Learned estimates of DFT results for materials that may not exist (not first-principles results)

Mg3 Pd2 Te7 in P-3m1, #164 was studied in ML-r²SCAN, where its bulk modulus equals 48.8 GPa.
In2 Nb14 Ta7 Zn8 in R3, #146 was studied in ML-r²SCAN, where its bulk modulus equals 161 GPa.